Compound	Functional	Remark	Result
film of La₀.₆Zr₀.₄S₁.₇ on GaN	ML-r2SCAN with hybrid band edges	a learned potential made the glass; this method failed a lab check	conduction-band edge of La₀.₆Zr₀.₄S₁.₇ above that of GaN 0.90 eV
film of Hf₀.₉Lu₀.₁O₁.₉₅ on GaAs	ML-r2SCAN with hybrid band edges	a learned potential made the glass; this method failed a lab check	conduction-band edge of Hf₀.₉Lu₀.₁O₁.₉₅ above that of GaAs 2.09 eV
film of Si₀.₈Ba₀.₂O₁.₈ on 3C-SiC	ML-r2SCAN with hybrid band edges	a learned potential made the glass; this method failed a lab check	conduction-band edge of Si₀.₈Ba₀.₂O₁.₈ above that of 3C-SiC 3.35 eV
film of Ta₀.₆Ti₀.₄O₁.₉₇N₀.₂₂ on GaN	ML-r2SCAN with hybrid band edges	a learned potential made the glass; this method failed a lab check	conduction-band edge of Ta₀.₆Ti₀.₄O₁.₉₇N₀.₂₂ above that of GaN 0.76 eV